A fitted model's guesses for possibly hypothetical materials (not calculations).

an ML model of a dielectric-dependent hybrid with spin–orbit coupling gives the PbSnO3/BaZr0.75Sn0.25O3 heterojunction on PbHfO3(001) (remark: this method failed a lab check) a conduction band offset of BaZr0.75Sn0.25O3 with respect to PbSnO3 of 1.9 eV.
ML-r²SCAN+rVV10 with HSE06 band edges gives cubic GaP(110) deposited on hexagonal LiO(0001), lattice match 2 a valence band offset of GaP with respect to LiO of -0.4 eV.
ML-DFT-r2SCAN gives Y2C3N6 in R-3c an electronic dielectric permittivity εel (r2SCAN meta-GGA) of 3.5.
ML-DFT-r2SCAN predicts that NaCaGaO3 in Pc has a shear elastic modulus of 35 GPa.
ML-r²SCAN+U predicts that MoCuGa2U4Cs2O18 in P4/mmm has a hole mass of 10 m0.
ML-r²SCAN+rVV10 predicts that amorphous Ta90Sr10 oxide (remark: a learned potential made the glass) has an E_form of -3.1 eV atom⁻¹.
an ML model of a learned potential predicts that amorphous Y65Sr19Si16 oxide has a mass density ρm of 4.6 g/cm³.
ML-r²SCAN+rVV10 with HSE06 band edges predicts that trigonal MgBr2(0001) deposited on cubic BaF2(111), lattice match 2 has a valence band offset of MgBr2 with respect to BaF2 of 1.0 eV.